ML-r2SCAN+rVV10 gives P-4m2 InGaAs2(001) [zincblende (100)] on Im-3m Fe(100) a shortest distance across the interface of 2.37 Å.